compound	space group	case	theory	remark	result
Li7As8O24	R3	neutral O vacancy, O-rich	ML-DFT (r2SCAN)	-	formation energy -0.05 eV
LiMn2Pd3	Pmma	-	ML-r2SCAN+rVV10, from the Fermi surface	-	mean intraband plasma frequency 3.10 eV
junction between In0.1875Al0.5625Ga0.25N and In0.0625Al0.3125Ga0.625N, coherently strained to (0001)-oriented AlN	-	-	ML-HSE06+SOC	this method failed a lab check	conduction band lineup (In0.0625Al0.3125Ga0.625N measured from In0.1875Al0.5625Ga0.25N) 0.14 eV
amorphous Sn59Ge22Al19 oxide	-	-	ML-r2SCAN with HSE06's shift	a learned potential made the glass; this method failed a lab check	predicted Eg (Tauc) 2.75 eV
Li7BiS2	I41/amd	-	ML-r2SCAN+rVV10	-	predicted VBM–CBM gap 1.58 eV
SSe2Tl6	C2/m, #12	Cl_{S}, growth conditions most conducive to defect formation	ML-r2SCAN+rVV10 with HSE06 band edges	further charges may be stable	defect formation enthalpy with the Fermi energy at midgap 0.21 eV
Al2Cu2GeS6	Cmc21, #36	Va_{Cu}, growth conditions most conducive to defect formation	ML-r2SCAN with HSE06 band edges	further charges may be stable	defect formation enthalpy with the Fermi energy at midgap 0.07 eV
CuTe(001) [Pmmn]/MgGeP2(110) [I-42d] stack	-	-	ML-r2SCAN+rVV10	this method failed a lab check	ideal work of separation (W_sep) 0.27 J m-2
BaPtSi4	Cmme	-	ML-DFT (r2SCAN)	-	compression modulus 92 GPa
non-crystalline GaTe (atomic ratio Ga:Te = 16:84)	-	-	ML-r2SCAN+rVV10	a learned potential made the glass	density 5.55 g cm⁻³
Ca5La10O30Pd3Pt2 (001)	C2, #5	-	an ML model of the study of adsorption in HSE06+D4 (starting from r2SCAN's structures)	-	adsorption energy E_ads of OH calculated using HSE06 with the D4 dispersion correction 0.75 eV
Ca12Bi4N3Se	Im-3m	-	ML-r2SCAN+rVV10	-	modulus of rigidity (G) 41.9 GPa
BaAg2HfS4 (barium silver hafnium sulfide)	I222, #23	-	ML-r2SCAN+rVV10	without LO-TO splitting	ω_max(Γ) 364 cm⁻¹
RbSmGeSe4	P212121	(011) surface	ML-r2SCAN+rVV10	4f levels left out	ionization potential (IP) 4.92 eV
Cs3KSnO4 (cesium potassium tin oxide)	Cc, #9	-	ML-DFT (r2SCAN)	-	me* 0.44 m_e
Zn5Al10Ge5As6P14	P1	-	ML-DFT (r2SCAN)	-	modulus of rigidity (G) 50 GPa